SrCa₂SbAs (No. 99) was studied in ML-r²SCAN+rVV10, where its electron effective mass m* equals 0.45 m0. Ra₂CaPuO₆ (No. 12) was studied in ML-r²SCAN+U, where its electron effective mass m* equals 22.6 m0.